# Learned estimates of DFT results for materials that may not exist (not first-principles results)

LuLi(CO3)2 (Cmm2), (001) surface plane, from the bulk band edges
functional: ML-HSE06
conduction band minimum below the vacuum level: 1.54 eV

Li2BaBe4O6 (Fdd2)
functional: ML-r2SCAN shifted to the HSE06 gap
α_direct at λ = 589 nm: 0.0 per μm

Na(O2)F2 (P-1)
functional: ML-r2SCAN+rVV10
DOS effective mass m_d* of the conduction band: 8.6 m_0

Th2HfC2Se2 (I4/mmm)
functional: ML-r²SCAN
theoretical density: 9.7 g/cm³

Sr3RhSi3 (Cmcm)
functional: ML-r²SCAN
ρ × λ (worst axis): 117 ×10⁻¹⁶ Ω m²

Sc5AsS4 (Immm)
functional: ML-r²SCAN
interband part of Im ε(ω) at a photon energy of 3 eV: 3.35

Tl(0001)/Ca-terminated orthorhombic perovskite-type CaTiO3(010) interface
functional: ML-r2SCAN+rVV10
remark: this method failed a lab check
contact angle (CA): 79 deg

C16H18N2O (P-1), neutral O vacancy defect (v_O), O-rich conditions
functional: ML-r²SCAN
ΔM_tot: -0.02 μ_B